Compound; Symmetry; Case; Theory; Remark; Result
ordered GeTe0.5S0.5; Pmc21; (110)-oriented surface; ML-r2SCAN; -; E_surf 0.15 J m-2
La4GePS2; P2/m; -; ML-r²SCAN+rVV10; -; predicted band gap 0.00 eV
Sc2Au3; I4/mmm; -; ML-r2SCAN; -; bulk modulus B_0 122 GPa
Sr3ErRhO6; P-42m; -; ML-r2SCAN; -; rigidity modulus 61 GPa
NaSb(PO4)2; P-1; -; ML-HSE06; -; predicted band gap 4.76 eV
LiCd2InSb4; Pc; (010)-oriented surface; ML-r2SCAN; -; E_surf 0.38 J m-2
P63/mmc C(0001) on P-4m2 InGaAs2(100) [zincblende (110)], fit 2; -; -; ML-r²SCAN+rVV10; this method failed a lab check; separation work 0.24 J m-2
Sm/c-BN(001) interface; -; -; ML-r²SCAN with HSE06 band edges; "this method failed a lab check; 4f levels left out"; Schottky barrier to the conduction band 3.48 eV
Mg3CrV2O9; P312; -; ML-r²SCAN+U and HSE06; -; low-frequency dielectric constant 23.1
NaBe5N4; R3m; neutral vacancy on the N sublattice (V_N), nitrogen chemical potential at its upper limit; ML-r2SCAN; -; formation energy 0.63 eV
CoIn3/AlGaAs2(001) interface; -; -; ML-r²SCAN with HSE06 band edges; this method failed a lab check; Schottky barrier to the conduction band 0.98 eV
RbCaLaCdAs6; P63mc; -; ML-r²SCAN+rVV10; -; predicted band gap 0.61 eV
non-crystalline H57C21Si14O8 (ρ = 2.440 g/cm³); -; -; ML-r²SCAN+rVV10; a learned potential made the glass; Young's modulus E 153 GPa
WP2/InP(110) interface; -; -; ML-r2SCAN; -; interfacial energy γ 1.46 J m-2
Sr6Si5O15; R32; neutral vacancy on the O sublattice (V_O), oxygen chemical potential at its upper limit; ML-r2SCAN; -; formation energy 5.65 eV
non-crystalline As11Ge7S82; -; -; ML-r2SCAN; a learned potential made the glass; static relative permittivity 5.68
Dy5Ni3Au2; Pnma; -; ML-r2SCAN; -; bulk modulus B_0 85 GPa
Hf8Zr8Te9C3; C2/c; -; ML-r2SCAN; -; resistivity ρ at 300 K 103 μΩ·cm
CdBr2(0001) [P63mc] [4H polytype]/ZnS(110) [F-43m] interface, coincidence cell 2; -; -; ML-r²SCAN+rVV10 with HSE06 band edges; -; E_v(film) - E_v(substrate) -1.17 eV
Ba3AlP3; Cmce; -; ML-r²SCAN and r²SCAN+rVV10; -; high-frequency relative permittivity 7.70
EuIn2Te2S2; Cccm; -; ML-r²SCAN+rVV10; -; average electron effective mass 0.42 m_0
Zn13Ga3; Amm2; neutral vacancy on the Ga sublattice (V_Ga), gallium chemical potential at its upper limit; ML-r2SCAN; -; formation energy 0.05 eV
amorphous Nb85Ca15 oxynitride with 7% N; -; -; ML-r²SCAN+rVV10; a learned potential made the glass; Young's modulus E 76 GPa
Mg5Ga6O14; Cmc21; -; ML-r2SCAN; without LO-TO splitting; highest Γ-point phonon frequency 779 cm⁻¹
La5Bi2Sb2; C2/m; -; ML-r²SCAN+rVV10; -; heat of formation -1.23 eV/atom
Lu2Zr2O; Fd-3m; (110)-oriented surface; ML-r²SCAN+rVV10; -; work function 3.34 eV
Y2BeSe4; C2; -; ML-r²SCAN+rVV10; without LO-TO splitting; highest Γ-point phonon frequency 492 cm⁻¹
TiNi8Ga3; Pm; -; ML-r2SCAN; -; bulk modulus B_0 197 GPa
non-crystalline Si0.7Zr0.3O0.688N0.875; -; -; ML-r²SCAN+rVV10; a learned potential made the glass; formation energy per atom -2.02 eV/atom
HfRu(100) [Pm-3m]/AlAs(110) [F-43m] stack, coincidence cell 3; -; -; ML-r²SCAN+rVV10 with HSE06 band edges; this method failed a lab check; Schottky barrier to the conduction band 0.91 eV
Zn2SiO4 (zinc silicate); P-3m1; -; ML-r²SCAN+U; -; rigidity modulus 37.0 GPa
F-43m ZnS(110) on F-43m GaAs(110), fit 2; -; -; ML-r²SCAN+rVV10; this method failed a lab check; separation work 1.29 J m-2